Estimates only: a machine-learned model predicted what each named method would give, and no value below is a calculation or measurement. Some random noise has been added.

With exchange and correlation described by ML-predicted r2SCAN+rVV10, the film-substrate work of separation (including relaxation, with the impurity remaining on the surface where it is more stable) for an overlayer of platinum(111) on B-terminated titanium diboride (0001) with N at 7.2 atoms per nm² at the buried interface (remark: this method has passed no lab check, and failed one on pairs that react) is about 3.02 J/m2.
For a layer of tantalum(110) on a substrate of titanium nitride (001) with 0.17 ML of Cr sandwiched between them (remark: not checked against measurements), the interfacial work of separation (both surfaces relaxed, impurity retained by the one that binds it more strongly) expected from ML-predicted DFT (r2SCAN) is 2.3 J/m2.
Q: What is the ML-predicted r2SCAN+rVV10 relaxed work of separation (cost per unit area of detaching the film, with the impurity on the more favourable face) for a film of antimony(0001) on tantalum hemicarbide (01-11) with 0.62 ML of N at the interface (remark: this method has passed no lab check, and failed one on pairs that react)? A: 0.78 J/m2.
For the nickel(001)/strontium oxide (001) interface with N at a dose of 7.6e14 cm^-2 (remark: not checked against measurements), we find the ML-predicted DFT (r2SCAN) work of separation (relaxed separated slabs minus the joined interface, per unit area, with the impurity on its preferred side) to be 0.6 J/m2.
For the bismuth(0001)/bixbyite-type indium oxide (110) stack with 11.7 atoms of Si per square nanometre between the layers (remark: this method failed a lab check: a work of adhesion's change between two substrates), ML-predicted r2SCAN+rVV10 gives the relaxed interfacial work of separation as about 0.66 J/m2.
The ML-predicted DFT (r2SCAN) result for the relaxed film-substrate work of separation of the bismuth(0001)/magnesium oxide (001) junction incorporating O at an areal density of 3.8 nm^-2 (remark: not checked against measurements) is 0.1 J/m2.
Method: ML-predicted DFT (r2SCAN); property: relaxed work of separation; structure: the thallium(0001)/TaN-terminated ditantalum nitride (11-21) stack with B impurities at 9.8e14 cm⁻² between the layers (remark: not checked against measurements); value: about 1.5 J/m2.
The table lists the ML-predicted r2SCAN+rVV10 relaxed separation work (lower of the values for leaving the impurity on the film or on the substrate) for the interface between thallium(0001) and Zr-terminated zirconium tin carbide (0001) containing 8.7 atoms/nm² of O (remark: this method has passed no lab check, and failed one on pairs that react) as about 0.9 J/m2.
